Output of a DFT surrogate (not simulated directly):

We ran ML-r2SCAN+rVV10 on C15H11ClLiI3O4 (P-1, No. 2) and found that its effective hole mass is 6.1 mₑ.
When SiOS (C2221) is calculated with ML-r2SCAN meta-GGA, the effective hole mass is 1.96 mₑ.
When O12TeU3 (P1, No. 1) is calculated with ML-r2SCAN meta-GGA, the effective hole mass is 3.8 mₑ.
We ran ML-r2SCAN meta-GGA on H6KMnSr (F-43m, No. 216) and found that its effective hole mass is 17.6 mₑ.
When Ba2CdTeS5 (I41/a) is calculated with ML-r2SCAN+rVV10, the effective hole mass is 1.04 mₑ.
We ran ML-r2SCAN+U on KCo2RuO6 (R3) and found that its effective hole mass is 6.4 mₑ.
We ran ML-r2SCAN+U on CuF14Mn2Sr2Zn (C2/c, No. 15) and found that its effective hole mass is 20.6 mₑ.
We ran ML-r2SCAN meta-GGA on Cd2Cu6Ge3O14 (Pmc2_1, No. 26) and found that its effective hole mass is 7.0 mₑ.
We ran ML-r2SCAN meta-GGA on F5KSbTl (Cmcm, No. 63) and found that its effective hole mass is 4.4 mₑ.
We ran ML-r2SCAN+rVV10 on Cl6Po9Ru2Te3 (R-3c, No. 167) and found that its effective hole mass is 1.53 mₑ.
When AsK4NiSb (R3, No. 146) is calculated with ML-r2SCAN+rVV10, the effective hole mass is 5.3 mₑ.
We ran ML-r2SCAN+U on MgVF6 (P1) and found that its effective hole mass is 23.3 mₑ.